# ML estimates (not first-principles results)

With ML-DFT-r2SCAN, we obtain for SrLa3SbSe4 [R3] an electron effective mass m* of 0.64 m₀.
With ML-r²SCAN+rVV10, we obtain for ZnN4H8Te [P2_1] an electron effective mass m* of 0.52 m₀.